Compound; Symmetry; Theory; Longitudinal acoustic velocity [km s⁻¹]
Zn3Si6P8; P4332; ML-DFT-r2SCAN; 6.73